Estimates, from a fitted model

For each compound: ML-estimated elastic constant C12 [gigapascals]; ML-estimated bulk modulus [GPa]; ML-estimated total thermal conductivity [W/(m K)]; ML-estimated Debye temperature θ_D [K]
MnCo0.85Zn0.15Fe, 112 138 17 422
Tb2Zr2O7, 106 170 2.0 521
hexagonal Ta1.5Mn1.5 (P63/mmc), 75 198 38 382
cubic EuTeO3 (Pm-3m), 59 90 3.0 309
RbYbF4, 19.6 49.4 2.1 278
Cd2Ni, 62 84 72 235
Mo3Sb4.1Te2.9, 62 97 3.2 274
SrNaF3 (Pm-3m), 27.3 54 2.8 391
tetragonal ordered Ge0.5Si0.5O2 (I41/amd), 45.9 105 13 606
Rb5Te2Cl13, 10.1 14.6 0.54 157
VSi1.85Ge0.15, 58 164 15 729
TiMo, 134 169 37 348
Rh3Ge, 184 240 12 343
SiBiTe5, 12.9 23.8 0.56 150
Hf0.2Ti0.8 (P63/mmc), 84 101 17 305
MnHg3, 54 53 17 127